Estimates, from a fitted model

# ML-estimated enthalpy of formation [eV/atom]; ML-estimated mean atomic volume [Å³/atom]; ML-estimated bulk modulus [GPa]
ErCd4 -0.27 22.8 62
MnSn3Al2O10 -2.42 11.34 188
SeI2O (P21/c) -0.23 31.5 10.6
SrGeS3 (C2/c) -1.31 24.8 36.5
K2Sb3 -0.39 38.1 17.1
TaAu -0.13 17.28 208
C2Cl4Pt -0.28 24.1 8.9
GdCoO2.718S0.25 -2.60 12.28 146
TmLa -0.05 33.2 37.1
HfTiNi2 (Fm-3m) -0.42 14.81 144
HfAl1.32Zn1.68 -0.44 16.56 109
Ga2Si4Pb3O14 -2.42 13.11 89
Na3W2B3F24 -2.85 14.24 12.8
K6Y2NO8F -2.30 17.50 46.4
BaPdF4 -2.86 17.56 51
Mg2P3 (Fdd2) -0.56 19.31 63